Machine-learning estimates for materials that may not exist:

When a TiCu2Al/AlN (000-1) stack is calculated with ML-r2SCAN with HSE06 band edges (remark: this method failed a lab check), the hole barrier is 3.39 eV.

We ran ML-r2SCAN with HSE06 band edges on a Ca2In/Si (111) stack (remark: this method failed a lab check) and found that its hole barrier is 0.71 eV.